Surrogate-model predictions

compound & method & remark & interface separation energy [J/m^2] \\
\hline
BN(0001) (layered boron nitride type) with a Pd(001) overlayer & ML-estimated r²SCAN+rVV10 & this method failed its lab check & 0.6 \\